# Surrogate-model predictions for real and hypothetical materials

With ML-r²SCAN + spin-orbit coupling, we obtain for K3Bi(VO4)2 (space group P-3m1, trigonal) a spin splitting of the conduction band of 0 meV.
With ML-r2SCAN, we obtain for Sc3Zn6Ga3Fe14Co6 (space group P-3m1, trigonal) an Im ε_inter at ħω = 2 eV of 18.